| Compound | Space group | Functional | Lowest Drude plasma frequency [eV] |
|---|---|---|---|
| BaCuBi | I41md | ML-r2SCAN+rVV10 | 0.4 |
| rhombohedral LaMgPd₄Fe₂ | R3̄m | ML-r²SCAN | 2.7 |
| Ag4InTeS2 | P2/m | ML-r2SCAN+rVV10 | 1.8 |
| tetragonal EuGaAg₃ | I4mm | ML-r²SCAN | 4.0 |
| tetragonal LuZnGe₂ | P4/nmm | ML-r²SCAN | 4.1 |
| monoclinic Sc₂W₃Ge₄ | P2₁/c | ML-r²SCAN | 1.7 |
| VW4Ir5 | Pmmm | ML-r²SCAN | 5.7 |
| rhombohedral Cr₃Pt₅ | R3̄m | ML-r²SCAN | 2.5 |
| monoclinic AuPd₃P₂ | C2/m | ML-r²SCAN | 2.8 |
| hexagonal CaSrAl | P6₃/mmc | ML-r²SCAN | 2.5 |
| monoclinic Ni₆Ag₃Ge₅ | Cm | ML-r²SCAN | 3.0 |
| Ag6GaAl | R-3 | ML-r²SCAN | 5.7 |
| rhombohedral Ca₄La₄Bi₅Sb | R3̄ | ML-r2SCAN+rVV10 | 1.0 |
| orthorhombic Ba₄Si₃Ag | Pmm2 | ML-r²SCAN | 0.6 |
| La5Ni2Al | I4/mcm | ML-r²SCAN | 2.1 |
| tetragonal Rh₁₅PtIn₄ | P4/mmm | ML-r²SCAN | 2.9 |
| tetragonal Sr₅Zn₂Al | I4/mcm | ML-r²SCAN | 1.8 |
| hexagonal Re₄Ag₁₁ | P6/mmm | ML-r²SCAN | 3.6 |
| monoclinic Hf₄C₂O | C2/m | ML-r²SCAN | 2.8 |
| tetragonal Cr₂ZnO₂ | I4/mmm | ML-r²SCAN | 0.6 |
| monoclinic Pd₇Al₁₃ | Pm | ML-r²SCAN | 2.9 |
| orthorhombic Mg₂Ru₂Ga | Immm | ML-r²SCAN | 2.7 |
| orthorhombic In₉Ni₈Ru₃Pt₄ | Fmmm | ML-r²SCAN | 2.4 |
| tetragonal LaIrNiGe₂ | I4̄m2 | ML-r²SCAN | 3.4 |